Crystal, Symmetry, Method, Remark, "Smallest vertical gap relative to the band gap Eg, both from DD-r2SCANH [eV]"
NaTmSi₂O₆, "C2/c, no. 15", ML-DD-r2SCANH with spin-orbit coupling, 4f levels left out, 0.04
Be₂CdHg₂S₅, "C222₁, no. 20", ML-DD-r2SCANH with spin-orbit coupling, -, 0.00
GeSb, "C2/m, no. 12", ML-DD-r2SCANH with spin-orbit coupling, -, 0.08
LaCuHg₃₅Te₃₀S₇, "P1, no. 1", ML-DD-r2SCANH with spin-orbit coupling, -, 0.01
Li₄Sc₃Zr₇Ir₈Au₃Sn₆Sb₄, "Cm, no. 8", ML-DD-r2SCANH with spin-orbit coupling, -, 0.12
NaLuTiO₄, "Pmc2₁, no. 26", ML-DD-r2SCANH, -, 0.02
Cu₂Sn₂TeS₃, "P4/n, no. 85", ML-DD-r2SCANH with spin-orbit coupling, -, 0.10
NaLiAuP, "Pmn2₁, no. 31", ML-DD-r2SCANH with spin-orbit coupling, -, 0.18